Rough figures, taken from calculations and perturbed at random

formula & space group & system & theory & (3+/2+) level relative to the valence band maximum [eV] \\
\hline
HfO$_{2}$ & Pca2$_{1}$, orthorhombic & N-for-O substitution (NO) & approximate HSE & 1.54 \\